Neural-network predictions (not calculations).

Compound; Symmetry; Theory; Static relative permittivity
La3YSi4O14; P1, triclinic; ML-r2SCAN and HSE06; 12.3
ScAsO4; I41/amd; ML-r2SCAN; 12.6
germanium tetraiodide; Fdd2, orthorhombic; ML-r2SCAN and HSE06; 5.76
Zr3TeO8; Pc, monoclinic; ML-r2SCAN+rVV10; 25.2
Cu4MnSi2S7; Pna2_1, orthorhombic; ML-r2SCAN; 9.1
Th3Po8Mo; Cc; ML-r2SCAN and r2SCAN+rVV10; 24.8
magnesium niobium oxide Mg3Nb2O8; Cmce, orthorhombic; ML-r2SCAN; 8.4
rubidium aluminum sulfide RbAlS2; R-3m, rhombohedral; ML-r2SCAN; 10.6
yttrium iron sulfide Y2FeS4; Fd-3m, cubic; ML-r2SCAN and HSE06; 14.2
bismuth manganese titanium oxide Bi2MnTi2O8; C2, monoclinic; ML-r2SCAN+U, with HSE06's ε∞; 40.3
MnAlGaPo3S; C2/m; ML-r2SCAN+rVV10 and HSE06; 11.4
strontium chromium osmium oxide Sr2CrOsO6; P1, triclinic; ML-r2SCAN+U and HSE06; 20.9
scandium titanium oxide Sc3TiO6; R-3, rhombohedral; ML-PBEsol+U; 16.5
ErLu3Te2O12; P-1; ML-r2SCANh; 14.7
pseudobrookite Sc2TiO5; -; ML-r2SCANh; 19.0
lanthanum cerium fluoride LaCeF6; Amm2, orthorhombic; ML-r2SCAN; 13.8
TlGd7Mo12O48; Cm; ML-LDA; 8.9
Sr7Ta2O12; R32; ML-PBE0; 15.6
LaCeAs2H2Se5; Cm, monoclinic; ML-r2SCAN and r2SCAN+rVV10; 25.5
Sr2Ga2Cu2Mo2PdO13; P1, triclinic; ML-r2SCAN+U and HSE06; 16.0
Cu3Pt2O5; P42/m; ML-r2SCAN+U and HSE06; 9.9
PbB2O5; Cmcm; ML-r2SCAN+U and HSE06; 9.2
YGeNbO6; P4_2nm, tetragonal; ML-r2SCAN; 28.0
rubidium lithium zirconium bromide RbLiZrBr6; P-31c, trigonal; ML-r2SCAN and r2SCAN+rVV10; 6.6
AgScP2Se6; P-31c; ML-r2SCAN and r2SCAN+rVV10; 11.8
BaTa2InNi2O10; P-1, triclinic; ML-r2SCAN+U and HSE06; 19.5
barium thallium oxide Ba3Tl2O6; Cmc2_1, orthorhombic; ML-r2SCAN; 21.1
TlCu7Ge8O8N8; Cm, monoclinic; ML-r2SCAN; 9.7
BiSbOS2; C2/m, monoclinic; ML-HSE06+D3; 62.2
sodium erbium oxide NaErO2; C2/c, monoclinic; ML-r2SCAN and HSE06; 14.3
CsVP3HO11; P-1, triclinic; ML-r2SCAN; 7.7
DyMo3Fe4O12; Im-3; ML-r2SCAN+U and PBEsol+U; 37.7